Machine-learning estimates, not calculations

ML-HSE06 gives the Sc_Hf substitutional defect with the Fe-on-Hf substitution as its nearest neighbour in monoclinic HfO2 (remark: shallow levels aren't counted) a transition level above valence band (-2/-3) of 3.63 eV. ML-predicted r2SCAN predicts that mobile interstitial Ru with charge 0 in SiC (3C) has a diffusion barrier of 2.28 eV.